Estimates for ideal, clean interfaces

- Y₃Ge₄ (001) [Cmcm] on a Ca₂PI (0001) [R3̄m] substrate: surrogate r2SCAN+rVV10 (remark: this method failed a lab check: work of separation) work of separation 0.37 J/m²
- Ag₂F (101̄0) [P3̄m1] on an InN (112̄0) [P6₃mc] substrate: surrogate r2SCAN+rVV10 (remark: this method failed a lab check: work of separation) work of separation 1.66 J/m²
- VN (100) [Fm3̄m] on a Ti₂N (110) [P4₂/mnm] substrate: surrogate r2SCAN+rVV10 work of separation 4.02 J/m²
- Ti (0001) [P6₃/mmc] on an YSe (100) [Fm3̄m] substrate: surrogate r2SCAN+rVV10 work of separation 2.06 J/m²
- Os (0001) [P6₃/mmc] on a Ta₂N (112̄1̄) [P3̄1m] substrate: surrogate r2SCAN+rVV10 work of separation 5.17 J/m²
- Imm2 Cu2GeTe3(010) on Pbam Y4C5(110): surrogate r2SCAN+rVV10 work of separation 1.34 J/m²
- CsPbBr₃ (100) [Pm3̄m] on a Sr₃Sn₂O₇ (100) [Cmcm] substrate: surrogate r2SCAN+rVV10 work of separation 0.87 J/m²
- Ru (0001) [P6₃/mmc] on a KBr (100) [Fm3̄m] substrate: surrogate r2SCAN+rVV10 (remark: this method failed a lab check: work of separation) work of separation 0.53 J/m²
- Fm-3m K2Te(111) on Pnna BiTaO4(010): surrogate r2SCAN+rVV10 work of separation 0.89 J/m²
- I4/mmm Pt2Si(112) on P-62m TaN(10-11): surrogate r2SCAN+rVV10 work of separation 2.84 J/m²
- Pd (110) [Fm3̄m] on a LaCuOSe (102) [P4/nmm] substrate: surrogate r2SCAN+rVV10 (remark: this method failed a lab check: work of separation) work of separation 1.93 J/m²
- Pt (111) [Fm3̄m] on a Mn₅Ge₃ (101̄0) [P6₃/mcm] substrate: surrogate r2SCAN+rVV10 work of separation 4.07 J/m²